ML estimates for materials that may not exist (not first-principles results):

With ML-r2SCAN, we obtain for TaBiCa₂O₆ (#4) a formation energy per atom of -2.82 eV/atom.
Calculations on titanium nitride (001)/M′-fergusonite-type yttrium tantalate (−111) with ML-r²SCAN+rVV10 with HSE06 band edges yield an electron barrier height of 1.08 eV.
Calculations on amorphous Sc₀.₄₃C₀.₅₇ (ρ = 2.236 g/cm³) with ML-r²SCAN+rVV10 (remark: a learned potential made the glass) yield a Young's modulus E of 148 GPa.
With ML-r2SCAN, we obtain for amorphous Si48Y42Al10 oxynitride with 14% N (remark: a learned potential made the glass) a formation energy of -3.04 eV/atom.
With ML-r2SCAN, we obtain for an erbium bismuthide/SiGe(001) stack an interface energy per unit area of 0.67 J/m^2.
Calculations on FeBa₂As₂ (#72) with ML-r2SCAN (remark: without LO-TO splitting) yield a top zone-centre optical mode of 224 1/cm.
With ML-DD-RSH-CAM, we obtain for an Al antisite on the Ho site (Al(Ho)) in AlHo₃S₆ (#36) (remark: further charges may be stable; 4f levels left out) an ε(+/0) − E_v of 0.59 eV.
With ML-HSE06+SOC, we obtain for In0.3125Ga0.6875As/Ge on In0.3125Ga0.6875As(001) (remark: this method failed a lab check) a valence band step from Ge to In₀.₃₁₂₅Ga₀.₆₈₇₅As of -0.56 eV.
Calculations on Ca2NbPt3Ge4 (P-4m2) with ML-r2SCAN yield an estimated bandgap of 0.00 eV.
With ML-HSE06+SOC, we obtain for In0.1875Al0.5Ga0.3125Sb/In0.25Ga0.75Sb on ZnTe(110) (remark: this method failed a lab check) a valence band step from In₀.₂₅Ga₀.₇₅Sb to In₀.₁₈₇₅Al₀.₅Ga₀.₃₁₂₅Sb of -0.25 eV.
With ML-HSE06, we obtain for SiSn9Ge (Pmn21) an estimated bandgap of 0.29 eV.
With ML-r²SCAN+rVV10, we obtain for amorphous Al₀.₆₃Zr₀.₂₂Si₀.₁₅O₁.₆₈₅ (remark: a learned potential made the glass) a formation energy of -3.27 eV/atom.
With ML-r²SCAN+D3, we obtain for amorphous Ga₀.₀₈Ge₀.₁₄Si₀.₀₈Se₀.₇ (remark: a learned potential made the glass) a formation energy of -0.27 eV/atom.
Calculations on La₂ClO₂F (#129) with ML-r²SCAN+rVV10 yield an estimated bandgap of 4.60 eV.
With ML-r²SCAN+rVV10, we obtain for MgRbBr₃ (#194) a rigidity modulus of 8.6 GPa.
With ML-r2SCAN, we obtain for Al4Ni4Pt3Rh4Au (Cm) an estimated bandgap of 0.00 eV.